# Approximate values from a learned model for real and hypothetical materials (not calculations)

formula  space group  system  theory  remark  result
CrSn7O16  P1  -  ML-r2SCAN meta-GGA  -  effective mass of holes 7.2 m₀
In  I4/mmm  dilute Rh solute  ML-r2SCAN meta-GGA  -  solution energy relative to the elemental solute -0.12 eV
C10H10MgNb4O4  P2_1/c  -  ML-r2SCAN+rVV10  -  effective mass of holes 3.3 m₀
interface between Sr(111) and B-type pentoxide-type Nb2O5(111)  -  -  ML-r2SCAN+rVV10 with HSE06 band edges  -  n-type Schottky barrier height 0.25 eV
melt-quenched amorphous Ta–B–O (18.6 at.% Ta, 14 at.% B and 67.4 at.% O)  -  -  ML-r2SCAN+rVV10  a learned potential made the glass  density 5.64 g/cc
Ti2IrIn  P4/mmm  -  ML-r2SCAN, quasi-harmonic to first order  -  mean linear thermal expansion coefficient at 300 K from r2SCAN 9.6 ×10⁻⁶ K⁻¹
BaPtS3  P6_3/mmc  Ba vacancy (Va_Ba) diffusion, ion charge: 1, path: the easiest  ML-HSE06 on a learned potential's paths  -  activation barrier for hopping 1.69 eV
ordered Mg0.8Cd0.2S  R-3m  S hopping between interstitial positions, path: the easiest  ML-r2SCAN on a learned potential's paths  -  activation barrier for hopping 0.40 eV
NaTlS2O7  P-1  -  ML-r2SCAN meta-GGA  -  electron band mass 1.50 m₀
Sc4SnTe2  I-42d  -  ML-r2SCAN+rVV10, from the Fermi surface  -  average plasma frequency ωp 1.44 eV
NaSnAs  P6_3mc  for T = 300 K  ML-r2SCAN+rVV10  -  lattice thermal conductivity κl in the absence of isotopic disorder 2.99 W/mK
HfZr2Au4Sn4  I-42m  substitutional In impurity at the Sn site  ML-HSE06 hybrid DFT  further charges may be stable  acceptor level (0/−) above Ev 0.01 eV
C6H6AgClO4(023)  Cmcm  from the bulk band edges  ML-HSE06 hybrid DFT  -  E_vac − E_VBM 6.71 eV
Rb6CaMgCr9FeAs11  P3m1  -  ML-r2SCAN meta-GGA  -  plasma energy 1.49 eV
Sc10Ag5Au23F3  F-43m  -  ML-r2SCAN meta-GGA  -  modulus of rigidity (G) 32.9 GPa
RaZn2O3  Immm  carriers: electrons  ML-HSE06 with spin-orbit coupling where it matters, over all directions  -  electron band mass 0.29 m₀
TiNb on amorphous ZrO2  -  -  ML-r2SCAN meta-GGA  a learned potential made the glass  unrelaxed Wad 4.16 J m-2
NaYSnO4  Pnma  -  ML-GW (G0W0 from r2SCAN)  -  estimated band gap Eg 5.20 eV
Al6InCo3  P-62m  -  ML-r2SCAN meta-GGA  -  plasma energy 3.60 eV
Re3Y/amorphous HfO2  -  -  ML-r2SCAN meta-GGA  a learned potential made the glass  unrelaxed Wad 3.28 J m-2
TiAl3(101) (I4/mmm)/Cs2TeCl6(111) (Fm-3m)  -  -  ML-r2SCAN+rVV10  this method failed a lab check  work of separation (WoS) 0.99 J m-2
CoAl2O4(100) (Fd-3m) covered by Y3GaO6(110) (Cmc2_1)  -  -  ML-r2SCAN+rVV10 with HSE06 band edges  -  valence band offset (Y3GaO6 relative to CoAl2O4) -0.83 eV
RbNaTlTe5  I4/mcm  -  ML-r2SCAN+rVV10  -  modulus of rigidity (G) 12.7 GPa
melt-quenched amorphous Al–Mg–O (33.7 at.% Al, 7.9 at.% Mg and 58.4 at.% O)  -  -  ML-r2SCAN meta-GGA  a learned potential made the glass  low-frequency dielectric constant 8.6
ErIn2Hg3  P-3m1  (11-20) surface  ML-DFT-LDA  -  work function Φ 4.31 eV
Ca2W3O10  C2/m  -  ML-HSE06 hybrid DFT  -  optical dielectric constant 5.55
Li5NbO5  P-1  -  ML-r2SCAN meta-GGA  -  estimated band gap Eg 4.06 eV
Ca4SrZnW2O12  R-3  -  ML-r2SCAN+U  -  E_form -2.85 eV/atom
ordered In0.25Al0.75P  P-43m  Al hopping between interstitial positions, ion charge: 3, path: the easiest  ML-r2SCAN on a learned potential's paths  -  activation barrier for hopping 1.66 eV
Zn42Cd6Sn8Sb7N  P-1  -  ML-r2SCAN meta-GGA  -  estimated band gap Eg 0.00 eV
CuZn(110) on Li3PO4(110) (lithiophosphate structure)  -  -  ML-r2SCAN+rVV10 with HSE06 band edges  -  n-type Schottky barrier height 4.79 eV
BeZnSn2As4  I-4  Zn antisite on the Sn site, at the defect's most favorable μ limit  ML-r2SCAN+rVV10 with HSE06 band edges  further charges may be stable  defect formation energy at mid-gap 0.31 eV